According to ML-r2SCAN, ZrIrIn (space group P-62m) has a characteristic Debye temperature Θ of 278 K.
At the ML-r2SCAN level, CuCo2 (space group I4/mmm) shows a spin polarization ratio at the Fermi level of -56 %.
At the ML-r²SCAN+rVV10 level, P42/nmc Nb4O5(100) on I41/amd HfSiO4(100) shows a shortest nearest-neighbor distance across the interface of 2.03 Å.
According to ML-r2SCAN, ScPtAs (space group P-62m) has an ε″ (interband, 3 eV) of 17.2.
At the ML-r2SCAN level, Ni4Pd3Pt (space group I4/mmm) shows an imaginary part of the dielectric constant at a wavelength of 633 nm of 19.9.
At the ML-r2SCAN level, V4W3Co (space group Pmmm) shows a maximum ρλ over the transport axes of 13.2 ×10⁻¹⁶ Ω m².
According to ML-r²SCAN+rVV10, Mg3N6Te2 (space group C2/m) has a ρ of 4.53 g/cm^3.
According to ML-r2SCAN, IrMgIn2 (space group Cmcm) has a volume-normalised absorption cross-section of a small spherical particle in water over 700–1350 nm of 5.51 μm²/μm³.
At the ML-r²SCAN+rVV10 level, Pb(001) deposited on ZrSi2(001) shows a metal–substrate distance of 2.30 Å.
According to ML-r2SCAN, La3Al3Cu3Ag2Ge4 (space group Pm-3m) has a v_F,rms of 5.80 ×10⁵ m/s.
According to ML-r²SCAN+rVV10, Al8P3 (space group C2/m) has a characteristic Debye temperature Θ of 491 K.
At the ML-r2SCAN level, SrSi2 (space group P21/c) shows a bulk modulus −V(∂P/∂V) of 45 GPa.